Estimates for ideal, clean interfaces

We ran surrogate r2SCAN+rVV10 on TiAl(101) on Li2O(111) (antifluorite structure) (remark: this method failed a lab check: a work of adhesion's change between two substrates) and found that its separation work is 0.81 J m⁻².
When cubic ZrN(100) on top of cubic MgPd(111) is calculated with surrogate r2SCAN+rVV10, the ideal work of separation (W_sep) is 2.16 J m⁻².
When tetragonal Ga2AsP(112) [zincblende (110)] on top of orthorhombic ZnAs(010) is calculated with surrogate r2SCAN+rVV10, the ideal work of separation (W_sep) is 1.2 J m⁻².
When cubic Fe(100) on top of cubic ZnSe2(100) is calculated with surrogate r2SCAN+rVV10 (remark: this method failed a lab check: work of separation), the ideal work of separation (W_sep) is 2.34 J m⁻².
We ran surrogate r2SCAN+rVV10 on tetragonal TaAs(001) on top of tetragonal SnO(001) (remark: this method failed a lab check: work of separation) and found that its ideal work of separation (W_sep) is 1.89 J m⁻².
We ran surrogate r2SCAN+rVV10 on tetragonal Hf3Te2(001) on top of M-GdNbO4(010) (remark: this method failed a lab check: work of separation) and found that its ideal work of separation (W_sep) is 0.41 J m⁻².
We ran surrogate r2SCAN+rVV10 on C2/c BiO2(100) on P4/nmm SnO(001) and found that its ideal work of separation (W_sep) is 0.29 J m⁻².
We ran surrogate r2SCAN+rVV10 on Pnma NiGe(101) on P63mc InN(10-10) (remark: this method failed a lab check: work of separation) and found that its ideal work of separation (W_sep) is 1.98 J m⁻².
When orthorhombic BaZnOS(010) on top of cubic AlP(100) is calculated with surrogate r2SCAN+rVV10, the ideal work of separation (W_sep) is 0.73 J m⁻².
When tetragonal Hf2Ge(112) on top of monoclinic HfS3(001) is calculated with surrogate r2SCAN+rVV10 (remark: this method failed a lab check: work of separation), the ideal work of separation (W_sep) is 2.31 J m⁻².
When CdI2-type PdTe2(0001) on top of tetragonal Nb5Se4(110) is calculated with surrogate r2SCAN+rVV10, the ideal work of separation (W_sep) is 0.75 J m⁻².
When face-centered cubic Pt(110) on top of rhombohedral NaScO2(0001) is calculated with surrogate r2SCAN+rVV10 (remark: this method failed a lab check: work of separation), the ideal work of separation (W_sep) is 0.87 J m⁻².
We ran surrogate r2SCAN+rVV10 on orthorhombic PtGe2(010) on top of orthorhombic Nb2C(011) and found that its ideal work of separation (W_sep) is 2.84 J m⁻².
When hexagonal Nb5N6(0001) on top of 3C-Ag(111) is calculated with surrogate r2SCAN+rVV10, the ideal work of separation (W_sep) is 2.08 J m⁻².
We ran surrogate r2SCAN+rVV10 on L12 ThRh3(110) on top of ilmenite-type CaSnO3(10-14) (remark: this method failed a lab check: work of separation) and found that its ideal work of separation (W_sep) is 2.39 J m⁻².
When trigonal IrGe4(10-11) on top of cubic FeSi(100) is calculated with surrogate r2SCAN+rVV10 (remark: this method failed a lab check: work of separation), the ideal work of separation (W_sep) is 2.97 J m⁻².
When cubic GaP(110) on top of cubic BaF2(110) is calculated with surrogate r2SCAN+rVV10, the ideal work of separation (W_sep) is 0.4 J m⁻².
We ran surrogate r2SCAN+rVV10 on α-Tl(0001) on top of hexagonal close-packed Lu(10-10) and found that its ideal work of separation (W_sep) is 2 J m⁻².
We ran surrogate r2SCAN+rVV10 on hexagonal Pt2Ge(10-10) on top of CrVO4-type InVO4(010) (remark: this method failed a lab check: work of separation) and found that its ideal work of separation (W_sep) is 1.15 J m⁻².
When α-Co2Si(001) on top of cubic V3Ge(100) is calculated with surrogate r2SCAN+rVV10, the ideal work of separation (W_sep) is 4.41 J m⁻².
When rhombohedral Sr2NBr(10-14) on top of half-Heusler LiAlSi(110) is calculated with surrogate r2SCAN+rVV10, the ideal work of separation (W_sep) is 0.89 J m⁻².
When orthorhombic Cu2GeTe3(010) on top of monoclinic Ba2ZnO3(001) is calculated with surrogate r2SCAN+rVV10 (remark: this method failed a lab check: work of separation), the ideal work of separation (W_sep) is 0.91 J m⁻².
We ran surrogate r2SCAN+rVV10 on C49 ZrSi2(021) on top of orthorhombic Pd3S(001) and found that its ideal work of separation (W_sep) is 2.9 J m⁻².
We ran surrogate r2SCAN+rVV10 on the Pd(111)/ZrSi(210) interface (remark: this method has passed no lab check, and failed one on pairs that react) and found that its separation work is 3.96 J m⁻².
We ran surrogate r2SCAN+rVV10 on full-Heusler Co2MnSn(100) on top of 3C-Ag(111) and found that its ideal work of separation (W_sep) is 2.82 J m⁻².
When Fm-3m Pt(110) on R3m RbIO3(11-20) is calculated with surrogate r2SCAN+rVV10 (remark: this method failed a lab check: work of separation), the ideal work of separation (W_sep) is 0.93 J m⁻².
When 413 MAX phase AlTi4N3(0001) on top of orthorhombic InGaN2(100) [wurtzite (11-20)] is calculated with surrogate r2SCAN+rVV10 (remark: this method failed a lab check: work of separation), the ideal work of separation (W_sep) is 3.86 J m⁻².
When orthorhombic Ru5Si3(110) on top of cubic TlBr(110) is calculated with surrogate r2SCAN+rVV10 (remark: this method failed a lab check: work of separation), the ideal work of separation (W_sep) is 1.28 J m⁻².
When bct In(110) on top of cubic RhSi(111) is calculated with surrogate r2SCAN+rVV10, the ideal work of separation (W_sep) is 2.58 J m⁻².
When orthorhombic CaAg(001) on top of cubic VN(100) is calculated with surrogate r2SCAN+rVV10, the ideal work of separation (W_sep) is 1.43 J m⁻².
When cubic TiN(100) on top of monoclinic BiSe2(100) is calculated with surrogate r2SCAN+rVV10 (remark: this method failed a lab check: work of separation), the ideal work of separation (W_sep) is 1 J m⁻².
When face-centered cubic Pd(100) on top of hexagonal MoSe2(0001) is calculated with surrogate r2SCAN+rVV10 (remark: this method failed a lab check: work of separation), the ideal work of separation (W_sep) is 1.51 J m⁻².